At the ML-r²SCAN+U level, a Mn$_2$CoFeO$_6$(10-11) slab (space group #148) shows a surface formation energy of 1.33 J m-2.
According to ML-DFT-HSE06, the (100) surface of AcBS3 (space group Pna21) (from the bulk band edges) has an E$_{vac}$ − E$_{VBM}$ of 6.42 eV.
According to ML-r²SCAN+rVV10, the (100) surface of La5Bi2Sb2 (space group C2/m) has a work function of 3.30 eV.
According to ML-r²SCAN0, Ra$_2$Ca$_5$Sc$_2$Ga$_2$B$_2$O$_{16}$ (space group #2) (remark: without LO-TO splitting) has a highest Γ-point phonon frequency of 1128 1/cm.
According to ML-r²SCAN+rVV10 with HSE06 band edges, PtTe/1L-Sb$_2$Te$_3$ (remark: this method failed a lab check) has an n-type Schottky barrier height of 0.24 eV.
According to ML-DFT-PBEsol, TaNiCu$_2$ (space group #59) has a shear modulus μ of 71 GPa.
At the ML model of a dielectric-dependent hybrid with spin–orbit coupling level, LaAl$_x$Sc$_{1-x}$O$_3$ (x = 0.25)/SrSnO$_3$, pseudomorphic on SrTiO$_3$(001) (remark: this method failed a lab check) shows a CBO (second layer − the first layer) of -2.45 eV.
At the ML-DFT-r2SCAN level, KBaNpO$_4$ (space group #11) shows an effective mass (holes) of 10.4 mₑ.
According to ML-r²SCAN+rVV10 with HSE06 band edges, a TiN(100) contact to K2PtCl6(100) (remark: this method failed a lab check) has an n-type Schottky barrier height of 0.63 eV.
According to ML-DFT-r2SCAN, Pd at infinite dilution in silver (Ag) has a solution energy relative to the elemental solute of -0.22 eV.
At the ML-r²SCAN with HSE06 band edges level, a Lu-on-Ga antisite defect (Lu$_{\mathrm{Ga}}$) in LuGa$_3$O$_6$ (space group #146) (in the growth that favours it most) (remark: further charges may be stable) shows a defect formation energy at mid-gap of 0.69 eV.
At the ML-DFT-HSE06 level, Ge$_3$SiTe$_4$ (space group #160) shows an estimated VBM–CBM gap of 0.36 eV.